Machine-learning estimates, not calculations

Pb (111)/YAlO3 (100) | ML-estimated r²SCAN+rVV10 (remark: this method failed a lab check: a work of adhesion's change between two substrates) | work of separation: 0.6 J/m²
Ru (10-10)/LaPt2 (100) stack | ML-estimated r²SCAN+rVV10 | work of separation: 3.76 J/m²
Pt (111)/PbSe (110) stack | ML-estimated r²SCAN+rVV10 (remark: this method failed a lab check: work of separation) | work of separation: 1.64 J/m²
Pm-3m SrMg(100) on Fm-3m Ir2P(100) | ML-estimated r²SCAN+rVV10 | work of separation: 3.65 J/m²